Estimates, from a fitted model

For each compound: ML-estimated band gap E_g [electron volts]; ML-estimated thermal conductivity [W/(m K)]; ML-estimated linear thermal expansion coefficient [10⁻⁶/K]; ML-estimated bulk modulus [gigapascals]
LiCu₃Ru₂O₆: 0.69, 4.2, 9.1, 150
Li0.22Ag0.78InSe2: 1.40, 0.8, 9.1, 41.7
Eu₂ZnSi₂S₆O: 2.60, 1.4, 10.3, 53
Ti₀.₁W₀.₉S₂: 1.72, 39, 7.4, 58
Ge₀.₃Sn₀.₇Sb₄Te₇: 0.35, 0.72, 18.8, 34.2
B₀.₇₅Bi₀.₂₅I₃: 2.04, 0.63, 29.2, 10.5
PbAsS3: 1.86, 0.78, 17.9, 30.7
Cr₀.₁₅Mg₀.₈₅WO₄: 3.18, 3.8, 7.6, 157
P2₁/c CsRu₆S₈Br₃: 1.12, 2.2, 16.1, 38.1
Y₆Sn₂TeAg₂O₁₇: 3.45, 1.8, 8.6, 150
Gd₂WSe₆: 0.91, 1.6, 12.5, 52
Nd₃SiAgSe₇: 2.06, 0.73, 11.3, 60
Li₁.₆Na₀.₄O: 6.19, 8, 23.9, 73
BiTeBr₀.₃I₀.₇: 0.49, 0.59, 22.2, 21.1
Sr₃Co₂WO₉: 1.67, 2.6, 10.7, 149
Ga₂Sr₀.₀₆Pb₀.₉₄S₄: 2.53, 1.1, 12.2, 35.2
Sn₀.₂₂Te₀.₂₈Pb₀.₇₂Se₀.₇₈: 0.16, 0.9, 19.6, 45.9
SrIn₂SiS₆: 2.98, 0.8, 11.0, 39.6
Pr₂Cd₂Se₂O₃: 2.30, 2.3, 10.7, 78
Im-3 PtSb2S: 0.49, 3.3, 9.9, 100
Eu₂Ge₂NiS₆O: 1.86, 1.4, 10.9, 51
CsTb₂CuSe₄: 1.57, 1.0, 15.5, 47.1
NaInGeTe₄: 1.19, 0.77, 17.4, 17.4
RbSnAsSe₅: 1.58, 0.61, 22.9, 17.4